Estimated by a model fitted to DFT

Task: estimate the surrogate r2SCAN+rVV10 result for rhombohedral Ca₂PI(0001) covered by cubic Ag(100) (remark: this method failed a lab check: work of separation).
Answer: work of separation per unit area 0.4 J/m^2

Q: What does surrogate r2SCAN+rVV10 give for orthorhombic NiB(110) covered by hexagonal ZrB₂(112̄0)?
A: The work of separation per unit area is 4.1 J/m^2.

Task: estimate the surrogate r2SCAN+rVV10 result for tetragonal PbBrF(001) covered by monoclinic XeF₃(111̄).
Answer: work of separation per unit area 0.3 J/m^2

Task: estimate the surrogate r2SCAN+rVV10 result for cubic RuAl(111) covered by orthorhombic ZrSi₂(010).
Answer: work of separation per unit area 5.3 J/m^2

Q: What does surrogate r2SCAN+rVV10 give for SiC(100) [F4̄3m] covered by cubic K₂O(110)?
A: The work of separation per unit area is 2.8 J/m^2.

Task: estimate the surrogate r2SCAN+rVV10 result for P63/mmc ZrNi3(10-10) on P-3m1 Ni2In3(0001).
Answer: work of separation per unit area 2.8 J/m^2

Q: What does surrogate r2SCAN+rVV10 give for Fm-3m PrH2(110) on P4/mbm Ta3B2(110)?
A: The work of separation per unit area is 2.6 J/m^2.

Task: estimate the surrogate r2SCAN+rVV10 result for tetragonal TiAl(001) covered by cubic V(111).
Answer: work of separation per unit area 4.2 J/m^2

Q: What does surrogate r2SCAN+rVV10 give for cubic Ag(100) covered by TaN(112̄0) [P6̄m2]?
A: The work of separation per unit area is 2.5 J/m^2.

Q: What does surrogate r2SCAN+rVV10 give for tetragonal CaGeN₂(100) covered by cubic Cu(100) (remark: this method failed a lab check: work of separation)?
A: The work of separation per unit area is 2.2 J/m^2.

Task: estimate the surrogate r2SCAN+rVV10 result for orthorhombic K₂S₃(110) covered by rhombohedral RbSmO₂(0001).
Answer: work of separation per unit area 0.4 J/m^2

Q: What does surrogate r2SCAN+rVV10 give for tetragonal Hf₃Te₂(001) covered by tetragonal Mo₂B(001)?
A: The work of separation per unit area is 1.6 J/m^2.